orthorhombic AsRh6Y5 (Immm, #71) was studied in ML-DFT-r2SCAN, where its interband ε_2 at 1.25 eV equals 26.6.

Within ML-r²SCAN+U, trigonal Ni4O9Ta2 (P-3c1, #165) is found to have an average elastic wave velocity v_m of 3.55 km s⁻¹.

monoclinic Ba2NbO18Sb2Sr4 (Pc, #7) was studied in ML-r²SCAN + spin-orbit coupling, where its r2SCAN E_g w/ SOC equals 1.14 eV.

NiGeAsO6 (P-31c) was studied in ML-r²SCAN+U, where its longitudinal wave velocity equals 7.10 km s⁻¹.

hexagonal Ir2MoP4W (P-6m2, #187) was studied in ML-DFT-r2SCAN, where its T_Debye equals 464 K.

Sc6PdSi2 (P-62m) was studied in ML-r²SCAN+rVV10, where its lowest plasma frequency ω_p equals 1.34 eV.

Within ML-DFT-r2SCAN, MnAl2Te3S (C2/c) (at 300 K) is found to have a 100 × κ_C/(κ_P + κ_C) of 2.2.

Within ML-DFT-r2SCAN, rhombohedral RhS2Te (R-3m, #166) is found to have an interband ε_2 at 0.5 eV of 7.6.

triclinic As6Br2Hg3O18Sr (P1, #1) was studied in ML-DFT-r2SCAN, where its modulus of elasticity equals 59 GPa.

La3YSr4 (Pmm2) was studied in ML-DFT-r2SCAN, where its product of resistivity and electron mean free path along the most favourable axis equals 38.5 ×10⁻¹⁶ Ω m².

Within ML-r²SCAN+U, orthorhombic Ca2CrO6Ta (Cmc21, #36) is found to have a phonon free energy at 298 K of 41 meV/atom.

orthorhombic Li3N5W2 (Cmc21, #36) was studied in ML-r²SCAN+rVV10, where its density equals 6.17 g/cm^3.

Within ML-DFT-r2SCAN, hexagonal B2Mn3Tb (P6/mmm, #191) is found to have a product of resistivity and electron mean free path along the most favourable axis of 9.3 ×10⁻¹⁶ Ω m².

Within ML-DFT-r2SCAN, cubic K2Nb2O9PRb (Fd-3m, #227) is found to have a phonon free energy at 600 K of -52 meV/atom.

Within ML-DFT-HSE06, rhombohedral Ga4O11V2 (R32, #155) is found to have an estimated band gap in the presence of spin-orbit coupling of 4.60 eV.

Within ML-DFT-r2SCAN, zircon-type ytterbium vanadate is found to have a hole effective mass in the ab plane of 10.2 m0.